Neural-network predictions for known or invented materials.

We ran ML-r²SCAN with HSE06's shift on amorphous hafnium aluminum oxynitride (Hf0.9Al0.1O0.818N0.755) (remark: a learned potential made the glass; this method failed a lab check) and found that its estimated optical band gap (Tauc) is 3.31 eV. When amorphous Si70Nb22Ta8 oxide is calculated with ML-r²SCAN (remark: a learned potential made the glass), the ΔEf is -2.89 eV atom⁻¹. We ran ML-r²SCAN+rVV10 on CuLiPSe (P1, No. 1) and found that its heat of formation is -0.54 eV atom⁻¹. When crystalline MoTaC2 on amorphous ZrO2 with 2 O/nm² between them is calculated with ML-r²SCAN (remark: a learned potential made the glass), the ideal work of separation with unrelaxed surfaces is 3.37 J/m2. We ran ML-r²SCAN with HSE06 band edges on the RhSn/SiGe (110) contact (remark: this method failed a lab check) and found that its Schottky barrier height for electrons is 0.77 eV. When amorphous Ge48Sb16Se16Te20 is calculated with ML-HSE (remark: a learned potential made the glass), the estimated band gap excluding tail states is 1.33 eV. When a (111) slab of Ni3Al (trinickel aluminide) (Pm-3m, No. 221) is calculated with ML-r²SCAN, the work function φ is 4.83 eV. When the Cu2Sb/3C-SiC (001) contact is calculated with ML-r²SCAN, the specific interfacial energy is 1.57 J/m2.